Estimates, from a fitted model

For each compound: ML-estimated thermal conductivity [W/m·K]; ML-estimated Debye temperature [K]; ML-estimated bulk modulus [GPa]
BaCuGe | 5.7, 213, 50
W0.94Sn0.06S2 | 54, 253, 56
Na7Nd2Br13 | 0.63, 165, 17.0
Rb3Fe4SbTe3S4 | 1.1, 186, 26.0
Rb0.8In0.2Br | 0.59, 122, 12.7
Ba4GeCl4 | 0.8, 197, 27.9
R3 Li2Zr0.85Sn0.15TeO6 | 3.9, 561, 122
Sc0.27Al0.73N | 11, 785, 170
CsZn9Cd3Ag5Se15 | 0.63, 206, 48.0
LiBiTe2 | 0.70, 175, 30.4
ZrSi0.5As0.7Te0.76Se0.04 | 12, 272, 47.6
Cd0.85Sr0.15F2 | 1.6, 315, 92
Co0.35CuSn1.65S4 | 1.1, 287, 67
TeH4O0.16C1.84I3 | 1.4, 129, 9.1
Dy2As | 7.6, 264, 76
Hf0.1Zr0.9P2 | 8, 513, 143
LaHO2 | 4.0, 341, 78
Pd2Si3 | 35, 360, 145
R3m Sb0.68As1.32 | 4.9, 244, 46.7
In2CoSe4 | 2.2, 194, 36.7
Sc4FeSe4S2O21 | 2.3, 362, 43.7
Rb2Sr3Cd8Sb8 | 0.9, 166, 32.3
Sr2GeTe4 | 0.75, 160, 26.9
Hg0.78Sn0.22Se | 0.49, 139, 37.5